Ca$_{2}$MgSb$_{8}$ (P4/mmm, tetragonal) by ML-r²SCAN → Debye temperature θ$_{D}$ 151 K